# Learned estimates of DFT results for known or invented materials (not first-principles results)

Calculations on Pb4ZrO6 (space group No. 9) with ML-DFT-r2SCAN yield an energy separation between the two lowest conduction bands of 0.26 eV.
With ML-r2SCAN, against HSE06's band edges, we obtain for Yb on Ta's site in BiTaO4 (space group Pnna) a trap depth of the deepest defect level, relative to the nearest band edge of 1.39 eV.
With ML-DFT-r2SCAN, we obtain for K2TaNbCu4Se4S4 (space group No. 111) a maximum effective transverse piezoelectric stress constant of a clamped thin film of 0.126 C/m².
Calculations on CsTi10Al6C16 (space group Pnma) with ML-DFT-r2SCAN yield a speed of sound (longitudinal) of 7.96 km/s.